These calculated values have been blurred a little, so none is exact.

For Ta migration by the vacancy mechanism in HfO2 (P21/c, monoclinic, on Hf's site, paired with a vacancy of Hf, charge -3), the activation barrier for migration along the (1 0 0) plane (upper bound) at the approximate DFT (r2SCAN) level of theory is 3.6 eV.
The table lists the approximate DFT (r2SCAN) activation barrier for migration along the (1 0 0) plane (upper bound) for diffusion of interstitial As in monoclinic gallia (Ga2O3) (C2/m, No. 12, β-phase, q = +3) as 1.8 eV.
Density functional theory with approximate DFT (r2SCAN) puts the migration barrier ΔE_m in all three dimensions (upper limit) for diffusion of interstitial Na in tetragonal titania (TiO2) (P42/mnm, No. 136, rutile, q = +1) at about 0.90 eV.
The entry for diffusion of interstitial Li in monoclinic hafnium dioxide (HfO2) (P21/c, No. 14, monoclinic, q = +1) records the approximate DFT (r2SCAN) migration barrier ΔE_m in all three dimensions (upper limit) as about 1.95 eV.
At the approximate DFT (r2SCAN) level, the migration barrier ΔE_m in all three dimensions (upper limit) for diffusion of interstitial Ga in trigonal germanium oxide (GeO2) (P3121, No. 152, α-quartz, q = +1) (remark: The lowest form's or the saddle's largest moves, in the smaller cell and then in HSE06, add up to over 0.8 Å, so HSE06's value is less sure) is 2.29 eV.
The predicted migration barrier ΔE_m in all three dimensions (upper limit) for diffusion of interstitial Ag in orthorhombic yttrium trifluoride (YF3) (Pnma, No. 62, orthorhombic, q = +1), using approximate DFT (r2SCAN), is about 1.21 eV.
